Surrogate-model predictions

hexagonal Mg(0001) with a full-Heusler Co2FeAl(100) overlayer by ML-estimated r²SCAN+rVV10 -> work of separation 3 J/m²
I4/mmm Pt2Si(112) on C2/m TaAs2(20-1) by ML-estimated r²SCAN+rVV10 -> work of separation 2.2 J/m²
tetragonal MoO2(100) with a W5Si3-type V5Si3(110) overlayer by ML-estimated r²SCAN+rVV10 -> work of separation 3.5 J/m²
triclinic Mg2V2O7(001) with an antifluorite Rh2P(111) overlayer by ML-estimated r²SCAN+rVV10 (remark: this method failed a lab check: work of separation) -> work of separation 1 J/m²
R-3m RbLaSe2(10-14) on I4/mmm Rb2HgO2(001) by ML-estimated r²SCAN+rVV10 -> work of separation 0.2 J/m²
cubic Ba2MgWO6(111) with a hexagonal NbN(10-11) overlayer by ML-estimated r²SCAN+rVV10 (remark: this method failed a lab check: work of separation) -> work of separation 2 J/m²
P-3m1 SiTe2(10-10) on P63/mmc Co(0001) by ML-estimated r²SCAN+rVV10 -> work of separation 2.1 J/m²
P4/mcc TaTe4(100) on P-421m BaS3(001) by ML-estimated r²SCAN+rVV10 (remark: this method failed a lab check: work of separation) -> work of separation 0.3 J/m²
orthorhombic GeS(100) with a β-Co(111) overlayer by ML-estimated r²SCAN+rVV10 (remark: this method failed a lab check: work of separation) -> work of separation 1.5 J/m²
cubic ZnS(110) with a tetragonal MgF2(100) overlayer by ML-estimated r²SCAN+rVV10 -> work of separation 0.3 J/m²
orthorhombic RbO(011) with an orthorhombic SnS(100) overlayer by ML-estimated r²SCAN+rVV10 -> work of separation 0.4 J/m²
CsCl-type TiRe(100) with a rhombohedral Bi(01-12) overlayer by ML-estimated r²SCAN+rVV10 -> work of separation 2.6 J/m²
Fm-3m ScSb(100) on I4/mmm Ca4Sb2O(001) by ML-estimated r²SCAN+rVV10 (remark: this method failed a lab check: work of separation) -> work of separation 0.5 J/m²
orthorhombic LaLuO3(100) with a cubic SrTl(100) overlayer by ML-estimated r²SCAN+rVV10 (remark: this method failed a lab check: work of separation) -> work of separation 1 J/m²
rhombohedral Bi2Te3(0001) with a tetragonal V8N(100) overlayer by ML-estimated r²SCAN+rVV10 (remark: this method failed a lab check: work of separation) -> work of separation 2.3 J/m²
cubic BaTe(100) with a cubic Cs2SnCl6(100) overlayer by ML-estimated r²SCAN+rVV10 -> work of separation 0.2 J/m²